{"formula": "amorphous Ni62B24Co14", "xc": "ML-r²SCAN", "remark": "a learned potential made the glass; the modulus is about 15% above a fully relaxed glass's", "modulus of elasticity [GPa]": 147}
{"formula": "glassy (SiO2)0.75(HfO2)0.25", "xc": "ML-r2SCAN+rVV10", "remark": "a learned potential made the glass", "modulus of elasticity [GPa]": 71}